Approximate values: calculated results with some random noise added.

With exchange and correlation described by approximate r²SCAN (Ansatz, on a learned potential's structure, coarse mesh), the segregation energy per defect for a (11-22) grain boundary in Ru with S in hole 2 is about 0.24 eV.
Note on Pt migration by the vacancy mechanism in Rh (Fm-3m, fcc, on Rh's site, paired with a vacancy of Rh): migration barrier (in all three dimensions) with approximate r²SCAN is 1.66 eV.
System: In0.125Al0.875As0.625Sb0.375/In0.625Al0.125Ga0.25As, (001) orientation, at the in-plane lattice constant of InP; functional: approximate HSE06 + spin-orbit coupling; electron barrier from the first layer into the second: about -0.92 eV.
Our approximate r²SCAN estimate of the solute-vacancy binding energy (positive if they attract) for vacancy-mediated copper diffusion on the rhodium sublattice in rhodium is about -0.02 eV.
The table lists the approximate HSE binding energy (positive if they attract) (between neutral defects) for a hafnium–fluorine defect pair (Hf_{Ga}–F_{O}) in monoclinic gallium oxide as about -0.31 eV.
Applied to an yttrium–carbon defect pair (Y_{Al}–C_{N}) in aluminum nitride, approximate r²SCAN gives the transition level above valence band (0/-1) as about 1.77 eV.
Here the hole barrier from the lower sheet into the upper for a bilayer with HfNI on top of HfS2 (remark: this method failed a lab check: barrier for holes) is given by approximate r²SCAN+rVV10 with HSE06 band edges as about -1.37 eV.
Approximate r²SCAN+rVV10 with HSE06 band edges | a film of GaS(0001) on SrMg2Sb2(0001) | valence offset (film less substrate) | -2.47 eV
